Estimates, from a fitted model

Columns: ML-estimated band gap [electron volts]; ML-estimated bulk modulus B [GPa]; ML-estimated highest zone-center phonon frequency [cm⁻¹]
B1 Cl2 K1 Te3 Zn2 is 3.11 19 796
SbH<sub>4</sub>Br<sub>6</sub>N is 2.57 12 1980
Tl3As0.8P0.2S3 is 1.91 21 437
magnesium cobalt sulfide is 1.01 90 394
K<sub>2</sub>Hg<sub>6</sub>S<sub>7</sub> is 1.65 35 326
Ca<sub>0.87</sub>Fe<sub>0.13</sub>O is 3.36 120 497
Si0.9V0.1Se2 is 1.54 17 526
Zn<sub>3</sub>WN<sub>4</sub> is 2.73 150 877
Hf<sub>2</sub>ScBiS<sub>7</sub> is 1.32 45 367
SrMn(SnO3)2 is 2.38 150 695
Cu<sub>0.32</sub>Bi<sub>2</sub>Se<sub>2.75</sub>S<sub>0.25</sub> is 0.67 41 220
RbGaO2 is 4.88 74 739
MnZr<sub>2</sub>O<sub>4</sub> is 2.68 160 669
P-1 RbInI4O12 is 4.13 27 812
SrSbBr<sub>2</sub>Cl<sub>5</sub> is 2.56 16 333
SrSiHgSe4 is 2.59 38 443
Cs<sub>3</sub>InB<sub>1.6</sub>Sc<sub>0.4</sub>O<sub>6</sub> is 3.97 57 1239
HfH5C5Br3 is 3.23 10 3291
YFeTe<sub>2</sub>Se is 0.32 41 240
I6NaRb2Y is 3.70 12 173
Rb<sub>2</sub>PtSe<sub>8</sub> is 1.50 19 265
LaB<sub>0.95</sub>In<sub>0.05</sub>S<sub>3</sub> is 2.81 54 851
Ba6In2GeSe11 is 2.12 36 269
GdIrO<sub>4</sub> is 0.52 170 677